Surrogate-model predictions

Calculations on Im-3m W(110) on R-3m RbYS2(10-14) with ML-predicted r2SCAN+rVV10 (remark: this method failed a lab check: work of separation) yield an ideal work of separation (W_sep) of 1.15 J/m².
With ML-predicted r2SCAN+rVV10, we obtain for R-3m PtCoO2(0001) on I4/mcm W5Si3(110) an ideal work of separation (W_sep) of 6.56 J/m².
Calculations on rhombohedral RbLaSe₂(10-14) with an orthorhombic Pd₃S(110) overlayer with ML-predicted r2SCAN+rVV10 (remark: this method failed a lab check: work of separation) yield an ideal work of separation (W_sep) of 1.25 J/m².
With ML-predicted r2SCAN+rVV10, we obtain for rhombohedral RbHoS₂(10-14) with a tetragonal lanthanum oxytelluride (103) overlayer an ideal work of separation (W_sep) of 1 J/m².
With ML-predicted r2SCAN+rVV10, we obtain for orthorhombic rubidium tetrachlorozincate (001) with a cubic niobium(100) overlayer (remark: this method failed a lab check: work of separation) an ideal work of separation (W_sep) of 0.59 J/m².
Calculations on cubic barium stannate (100) with a tetragonal molybdenum disilicide (101) overlayer with ML-predicted r2SCAN+rVV10 (remark: this method failed a lab check: work of separation) yield an ideal work of separation (W_sep) of 2.66 J/m².
With ML-predicted r2SCAN+rVV10, we obtain for Ima2 Ca2Ga2O5(010) on R-3c TeO3(01-12) an ideal work of separation (W_sep) of 2.2 J/m².
Calculations on C2/m TiO(001) on Pm-3m LuMg(100) with ML-predicted r2SCAN+rVV10 yield an ideal work of separation (W_sep) of 2.86 J/m².
With ML-predicted r2SCAN+rVV10, we obtain for cubic titanium cobalt antimonide (110) with a tetragonal V₃B₂(110) overlayer (remark: this method failed a lab check: work of separation) an ideal work of separation (W_sep) of 4.29 J/m².
Calculations on tetragonal tin dioxide (100) with a cubic YNiBi(110) overlayer with ML-predicted r2SCAN+rVV10 yield an ideal work of separation (W_sep) of 1.85 J/m².
With ML-predicted r2SCAN+rVV10, we obtain for tetragonal actinium oxychloride (001) with a hexagonal niobium digermanide (0001) overlayer (remark: this method failed a lab check: work of separation) an ideal work of separation (W_sep) of 0.78 J/m².
Calculations on trigonal BaMg₂Bi₂(10-11) with a hexagonal chromium aluminum carbide (0001) overlayer with ML-predicted r2SCAN+rVV10 (remark: this method failed a lab check: work of separation) yield an ideal work of separation (W_sep) of 1.69 J/m².
Calculations on cubic lanthanum bismuthide (100) with a cubic palladium diantimonide (100) overlayer with ML-predicted r2SCAN+rVV10 yield an ideal work of separation (W_sep) of 1.14 J/m².
With ML-predicted r2SCAN+rVV10, we obtain for trigonal tantalum hemicarbide (01-11) with a cubic PrHg(111) overlayer an ideal work of separation (W_sep) of 2.3 J/m².
With ML-predicted r2SCAN+rVV10, we obtain for cubic HfW₂(100) with a hexagonal SrPd₅(10-10) overlayer an ideal work of separation (W_sep) of 5.23 J/m².
Calculations on P-1 In4Sn3O12(001) on I-42d CuGaS2(110) with ML-predicted r2SCAN+rVV10 yield an ideal work of separation (W_sep) of 1.11 J/m².